Values estimated by a neural network:

| Formula | Symmetry | Functional | Result |
|---|---|---|---|
| TlPaOBr4 | C2/m | ML-HSE06, on the structure from r2SCAN | high-frequency dielectric constant (HSE06) 3.98 |
| Ti3O12S2 | Cccm, #66 | ML-r2SCAN+U and HSE06 | electronic dielectric constant 3.69 |
| hexagonal perovskite Ta4Ba5O15 | - | ML-HSE06 hybrid DFT | electronic dielectric constant 4.15 |
| AgRhK2H6 | P-3m1, #164 | ML-r2SCAN meta-GGA | electronic dielectric constant 3.44 |
| In2RbCsF12 | R-3m, #166 | ML-HSE06 hybrid DFT | electronic dielectric constant 2.05 |
| CaBa2Te3 | P1 | ML-r2SCAN and r2SCAN+rVV10 | electronic dielectric constant 5.65 |
| BaLi2SiSe4 | I-42m, #121 | ML-HSE06 hybrid DFT | electronic dielectric constant 4.88 |
| FeYGe2O7 | C2/m, #12 | ML-HSE06 hybrid DFT | electronic dielectric constant 3.61 |
| VGa2AgSe2O11 | P1 | ML-HSE06 hybrid DFT | electronic dielectric constant 3.35 |
| InBiLi2S4 | P2/c, #13 | ML-HSE06, on the structure from r2SCANh | high-frequency dielectric constant (HSE06) 7.84 |
| Cs3Fr3Sb2O8 | P2/m, #10 | ML-r2SCANh | electronic dielectric constant 2.89 |
| NbSbO5 | I41cd, #110 | ML-r2SCAN meta-GGA | r2SCAN electronic dielectric constant 4.53 |